La0.5Bi0.5YO3/Ba0.5Pb0.5SnO3 on BiInO3(001) by an ML model of a dielectric-dependent hybrid+SOC (remark: this method failed a lab check) → valence band offset ΔE$_{v}$ (positive if lower in the second layer) 1.00 eV
glassy B$_{24.7}$Si$_{12.7}$O$_{62.5}$ by ML-r²SCAN+rVV10 (remark: a learned potential made the glass) → E$_{form}$ -2.68 eV/atom
intermetallic Mg$_{4}$Ag$_{2}$ZnGa$_{2}$ (P$\bar{1}$) by ML-r2SCAN meta-GGA → ħω_p 5.47 eV
amorphous Zr68Fe32 oxide by ML-r²SCAN with HSE06's shift (remark: a learned potential made the glass; this method failed a lab check) → predicted optical gap E$_{opt}$ from Tauc extrapolation 4.33 eV
Mg(0001) (P6$_{3}$/mmc)/CaMg$_{2}$N$_{2}$(10$\bar{1}$1) (P$\bar{3}$m1) Schottky contact by ML-r²SCAN+rVV10 with HSE06 band edges (remark: this method failed a lab check) → Schottky barrier height for electrons 1.95 eV
nickel vanadium oxide (NiV$_{3}$O$_{8}$) (C2) by ML-r²SCAN+U → average electron effective mass 5.5 m0
strontium chromium gallium oxide (SrCr$_{6}$Ga$_{4}$O$_{25}$) (R$\bar{3}$) by ML-r2SCAN meta-GGA → orientation-averaged linear expansion coefficient α(300 K) 12.5 ×10⁻⁶ K⁻¹
C (P63/mmc), dilute P solute by ML-r²SCAN+rVV10 → heat of solution with respect to the pure elemental solute 4.99 eV
titanium vanadium nitride (Ti$_{3}$V$_{4}$N$_{8}$) (P6$_{3}$/mmc), (10$\bar{1}$2) face by ML-r2SCAN meta-GGA → surface energy σ 2.30 J/m^2
β-Al$_{1.25}$In$_{0.5}$Ga$_{0.25}$O$_{3}$/β-Ga$_{2}$O$_{3}$ interface, pseudomorphic on β-Al$_{0.5}$In$_{0.5}$GaO$_{3}$($\bar{2}$01) by an ML model of a dielectric-dependent hybrid+SOC (remark: this method failed a lab check) → conduction band offset ΔE$_{c}$ (positive if lower in the first layer) -0.74 eV
americium iron oxide (AmFeO$_{3}$) (R3c), (11$\bar{2}$0) face, from the bulk band edges by ML-HSE06 hybrid DFT → VBM depth below vacuum 6.17 eV
amorphous Ni59Ti41 oxide by ML-r²SCAN+rVV10 (remark: a learned potential made the glass) → E 117 GPa
iridium silicide (Ir$_{4}$Si$_{3}$) (P$\bar{3}$m1) by ML-r2SCAN meta-GGA → formation energy -0.55 eV/atom
Al$_{5}$As$_{3}$S$_{3}$ (Pmm2), antisite As on the S sublattice (As$_{\mathrm{S}}$) by ML-HSE06 hybrid DFT (remark: further charges may be stable) → (0/−1) acceptor level above the valence band 0.85 eV
Pb(001) on top of PtCoO$_{2}$(01$\bar{1}$2) (delafossite structure) by ML-r²SCAN+rVV10 (remark: this method failed a lab check) → work of separation (WoS) 1.34 J/m^2
intermetallic ThIn$_{10}$Co$_{15}$Ni$_{2}$ (Cmmm) by ML-r2SCAN meta-GGA → ħω_p 2.60 eV
Hf$_{2}$GeN$_{4}$ (Pnma) by ML-HSE06 hybrid DFT → ε$_{∞}$ 6.61
calcium lanthanum bismuth oxide (CaLaBiO$_{4}$) (Pca2$_{1}$), (010) face by ML-RPBE → DFT-RPBE adsorption energy E$_{ads}$ of H 0.29 eV
Nb$_{4}$AlC$_{3}$(0001) (P6$_{3}$/mmc) grown on HfN(100) (Fm$\bar{3}$m) by ML-r²SCAN+rVV10 (remark: this method failed a lab check) → work of interfacial separation 2.89 J/m^2
Si$_{0.75}$Ge$_{0.25}$/Si$_{0.25}$Ge$_{0.75}$ interface, pseudomorphic on Si(110) by ML-HSE06+SOC (remark: this method failed a lab check) → conduction band offset ΔE$_{c}$ (positive if lower in the first layer) 0.07 eV
thallium copper antimonide (TlCu$_{2}$Sb$_{2}$) (I4/mmm), (105) face by ML-r2SCAN meta-GGA → work function 4.23 eV
K$_{3}$As(0001) (P6$_{3}$/mmc) grown on Si(110) (Fd$\bar{3}$m), coincidence cell 2 by ML-r²SCAN+rVV10 (remark: this method failed a lab check) → work of interfacial separation 0.88 J/m^2
Cs$_{2}$S$_{2}$O$_{7}$ (caesium pyrosulfate) (C2/c) by ML-r2SCAN meta-GGA → ε$_{∞}$ 2.29
thallium hexachloroplatinate (100)/PZT 50/50 (110) [perovskite (100)] heterojunction by ML-r²SCAN+rVV10 with HSE06 band edges → valence band offset ΔE$_{v}$ (positive if lower in the substrate) -1.23 eV
Ga$_{2}$O (gallium(I) oxide) (I4$_{1}$/amd) by ML-r2SCAN meta-GGA → bulk modulus 81 GPa
Cs$_{2}$PoOF$_{4}$ (Cmcm) by ML-r2SCAN meta-GGA → hole mass 14.0 m0
Ti on InP(110) by ML-r2SCAN meta-GGA → interfacial energy -1.95 J/m^2
ordered Al₂Sn₀.₅Si₀.₅Sb₂ (R3m) by ML-r²SCAN+rVV10 → bulk modulus 58 GPa
intermetallic Ag$_{3}$Co$_{13}$ (P4/mmm) by ML-r2SCAN meta-GGA → predicted band gap E$_{g}$ 0.00 eV
Ba3PtAu2 (P4/mmm), (110) surface by ML-r2SCAN meta-GGA → work function 2.38 eV
Cr(110) on Mg2SiO4(100) (olivine structure) by ML-r²SCAN+rVV10 with HSE06 band edges → Schottky barrier height for electrons 2.74 eV
Mo(110) on top of TaSi$_{2}$(0001) (C40 structure) by ML-r²SCAN+rVV10 (remark: this method failed a lab check) → work of separation (WoS) 5.16 J/m^2